Neural-network predictions for materials that may not exist (not calculations)

When PrMgO$_{3}$ [R-3c] is calculated with ML-r²SCAN, the vibrational Helmholtz free energy at 100 K is 56.5 meV per atom.
When Ti$_{2}$IrAl$_{8}$ [Pmma] is calculated with ML-r²SCAN, the Pugh ratio (K/G) is 1.58.
When Ca3Cd2Bi4 [C2/m] is calculated with ML-r2SCAN+rVV10, the bulk modulus (K) is 38 GPa.
We ran ML-r²SCAN on WAl [P4/nmm] and found that its electronic DOS g(E$_{F}$) is 0.395 per eV per atom.
When TlNbOBr4 [C2] is calculated with ML-r2SCAN+rVV10, the elastic stiffness C13 is 12 GPa.
When interstitial H in CuInSnSe4 [I-4] is calculated with ML-r2SCAN, against HSE06's band edges, the depth ΔE of the deepest defect level from the closer of E$_{c}$ and E$_{v}$ is 0.281 eV.
When Na$_{2}$Y(CO$_{3}$)F$_{3}$ [Pbca] is calculated with ML-r²SCAN, the band center of the strongest IR absorption is 1501 1/cm.
When the (001) surface of Ca2PdO3 [Immm] is calculated with ML-r²SCAN, the tensile surface stress τ averaged over in-plane directions is 2.46 N/m.